Surrogate-model predictions

surrogate r2SCAN+rVV10 run on Hf-terminated SrHfO3 (101) (orthorhombic perovskite type) covered by Cu (111) (remark: this method failed a lab check: a work of adhesion's change between two substrates) finished: work of separation = 1.26 J/m²
surrogate r2SCAN+rVV10 run on LaPd3 (100) [Pm-3m] covered by AcH2 (111) [Fm-3m] finished: work of separation = 2.72 J/m²
surrogate r2SCAN+rVV10 run on KI (100) [Fm-3m] covered by Nb3S4 (10-10) [P63/m] (remark: this method failed a lab check: work of separation) finished: work of separation = 0.65 J/m²
surrogate r2SCAN+rVV10 run on Ni3Sn4 (001) [C2/m] covered by Au (110) [Fm-3m] finished: work of separation = 2.25 J/m²
surrogate r2SCAN+rVV10 run on ScNiSb (110) [F-43m] covered by Pb (110) [Fm-3m] (remark: this method failed a lab check: work of separation) finished: work of separation = 1.37 J/m²
surrogate r2SCAN+rVV10 run on P4/mmm CuAu(110) on P21/c TaON(11-1) (remark: this method failed a lab check: work of separation) finished: work of separation = 1.24 J/m²
surrogate r2SCAN+rVV10 run on Nb2Se (001) [C2/m] covered by Nb3Se4 (10-10) [P63/m] finished: work of separation = 1.04 J/m²
surrogate r2SCAN+rVV10 run on AgInTe2 (110) [I-42d] covered by NiSi (111) [Pnma] (remark: this method failed a lab check: work of separation) finished: work of separation = 1.46 J/m²
surrogate r2SCAN+rVV10 run on PdCoO2 (01-12) [R-3m] covered by NiSi (001) [Pnma] finished: work of separation = 2.47 J/m²
surrogate r2SCAN+rVV10 run on CaTiO3 (010) [Pnma] covered by YSi2 (001) [I41/amd] (remark: this method failed a lab check: work of separation) finished: work of separation = 1.27 J/m²
surrogate r2SCAN+rVV10 run on F-43m HfPdSn(110) on R-3m RbSmO2(10-14) finished: work of separation = 1.28 J/m²
surrogate r2SCAN+rVV10 run on CaCd2P2 (0001) [P-3m1] covered by Cr2O3 (0001) [R-3c] finished: work of separation = 1.33 J/m²
surrogate r2SCAN+rVV10 run on GdTaO4 (010) [P2/c] covered by Ti2AlN (0001) [P63/mmc] (remark: this method failed a lab check: work of separation) finished: work of separation = 2.37 J/m²
surrogate r2SCAN+rVV10 run on Fd-3m LaPt2(100) on Fd-3m SrPd2(100) finished: work of separation = 3.36 J/m²
surrogate r2SCAN+rVV10 run on V3B4 (001) [Immm] covered by BaAg2 (112) [Imma] finished: work of separation = 2.23 J/m²
surrogate r2SCAN+rVV10 run on YTaO4 (010) (M′-fergusonite type) covered by Pt (001) (remark: this method failed a lab check: a work of adhesion's change between two substrates) finished: work of separation = 0.85 J/m²
surrogate r2SCAN+rVV10 run on LaInO3 (100) (orthorhombic perovskite type) covered by Hf (0001) (remark: this method failed a lab check: a work of adhesion's change between two substrates) finished: work of separation = 3.87 J/m²
surrogate r2SCAN+rVV10 run on YbIn (100) [Pm-3m] covered by Pt3Si (10-1) [C2/m] finished: work of separation = 3.55 J/m²
surrogate r2SCAN+rVV10 run on Zr (10-11) [P63/mmc] covered by Pd16S7 (110) [I-43m] finished: work of separation = 4.43 J/m²
surrogate r2SCAN+rVV10 run on V3S (110) [I-42m] covered by AuSn (0001) [P63/mmc] finished: work of separation = 2.2 J/m²
surrogate r2SCAN+rVV10 run on PdCu3 (110) [Pm-3m] covered by TiAl3 (112) [I4/mmm] finished: work of separation = 3.73 J/m²
surrogate r2SCAN+rVV10 run on WSi2 (110) (molybdenum disilicide type) covered by In (101) (remark: this method has passed no lab check, and failed one on pairs that react) finished: work of separation = 1.79 J/m²
surrogate r2SCAN+rVV10 run on MoN (10-10) [P63mc] covered by TmTl (100) [Pm-3m] finished: work of separation = 3.66 J/m²
surrogate r2SCAN+rVV10 run on ZrIr3 (100) [Pm-3m] covered by Y3Ge5 (001) [Fdd2] finished: work of separation = 5.44 J/m²
surrogate r2SCAN+rVV10 run on Fm-3m Co2MnSn(100) on Pnma TiB(101) finished: work of separation = 5.03 J/m²
surrogate r2SCAN+rVV10 run on LaSb (100) [Fm-3m] covered by Ag (100) [Fm-3m] finished: work of separation = 1.36 J/m²
surrogate r2SCAN+rVV10 run on CaAgAs (10-10) [P-62m] covered by V3B4 (112) [Immm] (remark: this method failed a lab check: work of separation) finished: work of separation = 2.58 J/m²
surrogate r2SCAN+rVV10 run on TbMg (110) [Pm-3m] covered by Ni3P (110) [I-4] finished: work of separation = 2.96 J/m²
surrogate r2SCAN+rVV10 run on P63/mmc Mg(0001) on Fd-3m LuIr2(110) finished: work of separation = 3.2 J/m²
surrogate r2SCAN+rVV10 run on F-43m AlP(110) on I4/mmm Na2HgO2(110) finished: work of separation = 0.74 J/m²
surrogate r2SCAN+rVV10 run on Si3Ge (112) [P-4m2] [diamond structure (110)] covered by TiIr3 (110) [Pm-3m] (remark: this method failed a lab check: work of separation) finished: work of separation = 4.79 J/m²
surrogate r2SCAN+rVV10 run on I4/mcm Hf2Si(211) on P-6m2 InSe(0001) (remark: this method failed a lab check: work of separation) finished: work of separation = 1.38 J/m²